# Learned estimates of DFT results for materials that may not exist (not simulated directly)

At the ML-HSE06 with spin–orbit coupling level, In0.375Ga0.625As0.9375Sb0.0625/AlAs0.5625Sb0.4375 on In0.375Al0.625As(001) shows a predicted band gap of In0.375Ga0.625As0.9375Sb0.0625 of 0.61 eV.
According to ML-HSE06 with spin–orbit coupling, Si/In0.3125Al0.6875As0.25P0.75 grown on Si0.25Ge0.75(001) has a predicted band gap of Si of 0.73 eV.
At the ML-HSE06 with spin–orbit coupling level, In0.4375Ga0.5625As/In0.6875Al0.125Ga0.1875P grown on Zn0.125Mg0.875Se(001) shows a predicted band gap of In0.4375Ga0.5625As of 0.64 eV.
According to ML-HSE06 with spin–orbit coupling, In0.3125Al0.6875N/Al0.0625Ga0.9375N grown on Cd0.25Zn0.75O(0001) has a predicted band gap of In0.3125Al0.6875N of 3.00 eV.
At the ML-HSE06 with spin–orbit coupling level, Si0.15625Ge0.84375/Si grown on Ge(110) shows a predicted band gap of Si0.15625Ge0.84375 of 0.82 eV.
According to ML-HSE06 with spin–orbit coupling, In0.0625Al0.0625Ga0.875P/GaAs0.25P0.75 grown on GaAs(001) has a predicted band gap of In0.0625Al0.0625Ga0.875P of 1.67 eV.
According to ML-HSE06 with spin–orbit coupling, Ge/Si0.96875Sn0.03125 grown on Si0.90625Ge0.09375(001) has a predicted band gap of Ge of 0.504 eV.
According to ML-HSE06 with spin–orbit coupling, Si0.125Ge0.875/AlP0.625Sb0.375 grown on AlP0.8125Sb0.1875(001) has a predicted band gap of Si0.125Ge0.875 of 0.83 eV.
According to ML-HSE06 with spin–orbit coupling, GaAs0.1875Sb0.8125/Al0.5625Ga0.4375Sb grown on GaSb(001) has a predicted band gap of GaAs0.1875Sb0.8125 of 0.380 eV.
At the ML-HSE06 with spin–orbit coupling level, Al0.75Ga0.25As0.5625Sb0.4375/Al0.25Ga0.75Sb on ZnS0.25Te0.75(110) shows a predicted band gap of Al0.75Ga0.25As0.5625Sb0.4375 of 1.55 eV.
At the ML-HSE06 with spin–orbit coupling level, Hg0.0625Mg0.9375Se/AlSb grown on InP(001) shows a predicted band gap of Hg0.0625Mg0.9375Se of 3.02 eV.
According to ML-HSE06 with spin–orbit coupling, GaSb/Ge grown on Si0.28125Ge0.71875(110) has a predicted band gap of GaSb of 0.292 eV.
At the ML-HSE06 with spin–orbit coupling level, In0.5Ga0.5As0.0625Sb0.9375/In0.4375Al0.5625As grown on InP(001) shows a predicted band gap of In0.5Ga0.5As0.0625Sb0.9375 of 0.280 eV.
According to ML-HSE06 with spin–orbit coupling, In0.1875Al0.3125Ga0.5As/Zn0.3125Mg0.6875S0.8125Te0.1875 grown on In0.55Ga0.45As(110) has a predicted band gap of In0.1875Al0.3125Ga0.5As of 1.00 eV.
At the ML-HSE06 with spin–orbit coupling level, Si0.4375Ge0.5625/Si0.46875Ge0.53125 on Si(001) shows a predicted band gap of Si0.4375Ge0.5625 of 0.73 eV.
At the ML-HSE06 with spin–orbit coupling level, GaAs0.1875Sb0.8125/GaAs grown on InP(001) shows a predicted band gap of GaAs0.1875Sb0.8125 of 0.63 eV.